Approximate values from a learned model for known or invented materials:

At the ML-r2SCAN+rVV10 level, rhombohedral YI3(0001)/cubic Si(100), lattice match 3 (remark: this method failed a lab check) shows an ideal work of separation (W_sep) of 0.28 J m⁻².

At the ML-r2SCAN+rVV10 level, hexagonal Ti2AlC(0001)/4H-CdBr2(0001) [4H polytype] (remark: this method failed a lab check) shows an ideal work of separation (W_sep) of 1.57 J m⁻².

According to ML-r2SCAN+rVV10, R-3c IrF3(10-14) on I4/mmm Ca4P2O(001) (remark: this method failed a lab check) has an ideal work of separation (W_sep) of 2.98 J m⁻².

At the ML-r2SCAN+rVV10 level, cubic GeTe(100)/orthorhombic Ag3Sn(100), lattice match 3 (remark: this method failed a lab check) shows an ideal work of separation (W_sep) of 0.91 J m⁻².